* Ba6Li2MgGe3O12 [P21/c]: ML-r2SCAN shifted to the HSE06 gap birefringence Δn at 589 nm 0.028
* Ba6In2Cu2PdPt [No. 160]: ML-r2SCAN+rVV10 N(EF) 0.684 per eV per atom
* CaLaGa4Pd2 [No. 38]: ML-r2SCAN meta-GGA ε″(633 nm) 17.8
* CaNb2As2 [I4/mmm]: ML-r2SCAN meta-GGA reflectivity (633 nm) 42.9 %
* ZnIr5 [No. 38]: ML-r2SCAN meta-GGA transport spin polarisation 6 %
* CaMg4O5 [No. 87], calcium vacancy defect, under the most favorable growth conditions for the defect: ML-r2SCAN with HSE06 band edges (remark: further charges may be stable) formation energy E_f of the defect with charge +2 for a Fermi level at the top of the valence band 2.61 eV
* Mg2Sc2Zn2In9Co9 [No. 166]: ML-r2SCAN meta-GGA dip reflectance 49.9 %
* Sn2Al2GaSb [No. 122]: ML-r2SCAN meta-GGA centroid of the phonon DOS 172 cm^-1
* NpSm6O12 [No. 148]: ML-r2SCAN meta-GGA hole effective mass in the ab plane 16.3 m_0
* VTiIn2 [No. 139]: ML-r2SCAN meta-GGA ρλ product along the least favorable axis 34.9 ×10⁻¹⁶ Ω m²
* Li4Y2Ga2SeCl2O9 [No. 9]: ML-HSE06 hybrid DFT electronic polarizability 25.7 Å³ per formula unit
* Sr3O2F4 [P21/c]: ML-r2SCAN+U zone-center wavenumber νLO of the highest longitudinal mode 749 cm^-1